# Values estimated by a neural network for possibly hypothetical materials

ML-r2SCAN+rVV10 run on Ra2AlBi3Sb4 (space group P21/m) (remark: without LO-TO splitting) finished: ω_max(Γ) = 261 cm⁻¹